Estimated by a model fitted to DFT

When Fd-3m LaNi2(111) on P-3m1 Pr2O2S(0001) is calculated with ML-predicted r²SCAN+rVV10 (remark: this method failed a lab check: work of separation), the work of separation is 1.2 J m-2.
When W(100) [Im-3m] covered by tetragonal Nb21S8(110) is calculated with ML-predicted r²SCAN+rVV10, the work of separation is 5.8 J m-2.
When P63/mmc C(0001) on Pnma SnSe(100) is calculated with ML-predicted r²SCAN+rVV10 (remark: this method failed a lab check: work of separation), the work of separation is 0.3 J m-2.
We ran ML-predicted r²SCAN+rVV10 on trigonal HfS2(0001) covered by tetragonal IrO2(100) (remark: this method failed a lab check: work of separation) and found that its work of separation is 1 J m-2.
When cubic YNi2(110) covered by monoclinic NbSe3(001) is calculated with ML-predicted r²SCAN+rVV10, the work of separation is 2.5 J m-2.
When cubic ZnS(110) covered by trigonal Nd2O2S(0001) is calculated with ML-predicted r²SCAN+rVV10, the work of separation is 0.7 J m-2.
We ran ML-predicted r²SCAN+rVV10 on tetragonal Mg2NF(001) covered by cubic Li(110) (remark: this method failed a lab check: work of separation) and found that its work of separation is 0.9 J m-2.
When cubic Ca3BiN(110) covered by cubic LiZnP(110) is calculated with ML-predicted r²SCAN+rVV10, the work of separation is 1.2 J m-2.